Sc_Si in Cd2GeSiAs4 in I-4, tetragonal was studied in ML-r2SCAN with HSE06 band edges (remark: further charges may be stable), where its acceptor level (-/0) above Ev equals 0.03 eV.
Within ML-r2SCAN with HSE06 band edges, Sc on Sn's site in Ta2RuPtSn2 in I-42d (remark: further charges may be stable) is found to have an acceptor level (-/0) above Ev of 0.03 eV.